Estimates, from a fitted model

For each compound: ML-estimated modulus of rigidity [GPa]; ML-estimated Debye temperature [kelvin]; ML-estimated ΔH_f [eV/atom]; ML-estimated bulk modulus [GPa]
Mg2.8Hg0.2Sb1.4925Bi0.4975Te0.01: 14.7, 194, -0.44, 42.5
Zr0.3Hf0.7: 47.8, 240, -0.06, 103
Be3Bi2: 28.2, 233, 0.12, 60
MnEuSm2O5: 60, 359, -3.3, 127
GaTa4N3: 130, 385, -1.0, 290
Mn2S: 55, 395, -0.52, 86
Ni2GeC: 75, 425, -0.07, 177
Cu3N0.9As0.1O0.396: 26.8, 265, 0.00, 112
CoCeCaO4: 59, 419, -2.9, 128
Ag0.88Li0.12NbO3: 50.1, 375, -2.1, 142
Zn0.74Fe0.18Mg0.08Ga1.8905Dy0.0995O4: 72, 527, -2.2, 190
CoSmC: 53, 343, -0.39, 141
CrNbS4: 32.7, 313, -1.0, 49.5
TaC0.198Zr0.792: 57, 240, -0.30, 151
CoGaSe: 38.4, 280, -0.53, 66
SrNd2Al2S7: 32.1, 320, -2.0, 62